Estimates, from a fitted model

Columns: ML-estimated bandgap [eV]; ML-estimated coefficient of thermal conductivity [W/mK]
Mg0.4Mn0.6Ga2Se4 2.5, 1.6
FeN3O10 3.0, 2.5
Pr4S3O4 2.6, 3.1
K2Fe3As3 0.40, 4.3
Ge0.84Sn0.16O2 4.3, 21
SrCeMgZrN4 1.9, 4.5
InLiSn2Te6 0.8, 0.70
Ag0.1CrCu0.9Se2 0.64, 0.9
Sr2ZrIrO6 (C2/m) 0.8, 2.9
BaZnSiS4 4.3, 1.3
SrTi0.85La0.15O3 3.4, 2.9
Si0.93Sn0.07 0.9, 28
Cs1.92Rb0.08VAgS4 1.8, 0.69
Sb0.6La1.4Te3 0.35, 0.9
Cu0.9Bi0.1O 1.1, 2.7
Sb0.14Bi0.86SeI 1.3, 0.59